In place of calculations or measurements, all entries below give a machine-learned model's estimate of what the named method would yield. Some random noise has been added.

Modelling H on S's site next to Mo on W's site in 2H-WS2 (P63/mmc) with ML-estimated HSE06, one finds that the Eb for neutral defects (isolated defects minus complex) is about 0.73 eV.
Note that the ML-estimated HSE06 pair dissociation energy (energy needed to split the neutral pair into isolated neutral defects) for P substituting for W adjacent to an added O atom on top of the layer in 1L-WSe2 is about 0.73 eV.
The ML-estimated HSE06 number for the E<sub>bind</sub> (energy released on pairing) for neutral pair from neutral constituents of a vacancy of Sc next to interstitial Pt in cubic Sc2O3 (Ia-3) is about 9.3 eV.
The binding energy E<sub>b</sub> for neutral pair from neutral constituents (> 0 is attractive) obtained with ML-estimated HSE06 for a pair made of As at the O position and Bi at the Be position in wurtzite beryllium oxide (P6<sub>3</sub>mc, hexagonal) is 5.1 eV.
ML-estimated HSE06 predicts the binding energy of the complex (neutral pair from neutral constituents, energy cost of separating the pair) for a missing Ga atom neighboring a C dopant on a Sb site in zinc-blende GaSb (No. 216) to be -0.20 eV.
ML-estimated HSE06 E_bind (neutral pair from neutral constituents, energy cost of separating the pair) for the Co-Pd pair (Co_i–Pd_W) in 2H-WSe2: 1.7 eV.
For the binding energy (positive if they attract) (between neutral defects) of the P–Ti complex ($\mathrm{P_{N}}$–$\mathrm{Ti_{i}}$) in h-BN (P6$_3$/mmc, No. 194), ML-estimated HSE06 yields about 1.2 eV.
ML-estimated HSE06 predicts the binding energy E_b (positive if bound) for neutral defects for a complex of a copper interstitial defect and a phosphorus dopant on an oxygen site in monoclinic hafnium(IV) oxide (P2_1/c, #14) to be about 3.79 eV.
With the ML-estimated HSE06 functional, the binding energy for neutral defects (energy released on pairing) for Si-site Fe next to a missing Si atom (FeSi–VSi) in zircon-type ZrSiO₄ works out to 1.7 eV.
The short answer is that the ML-estimated HSE06 binding energy of the complex for neutral pair from neutral constituents (positive = bound) for a defect pair of C-site Se and Si-site Sb (SeC–SbSi) in 3C-silicon carbide is 0.45 eV.
ML-estimated HSE06 predicts the binding energy of the complex (positive = bound) for neutral defects for a Bi-for-In substitution adjacent to a Ta interstitial defect in bixbyite indium oxide (Ia-3, no. 206) to be 1.7 eV.
Method: ML-estimated HSE06; property: binding energy (neutral pair from neutral constituents, > 0 is attractive); structure: the Ag–Co complex (AgCd–CoCd) in zinc blende CdTe; value: 1.3 eV.
Evaluating the pair binding energy for neutral defects (energy cost of separating the pair) for the complex formed by interstitial sulfur and bromine replacing oxygen in ordered Hf0.5Zr0.5O2 (Pc, alloy with ordered site occupancy) with ML-estimated HSE06 gives 2.77 eV.
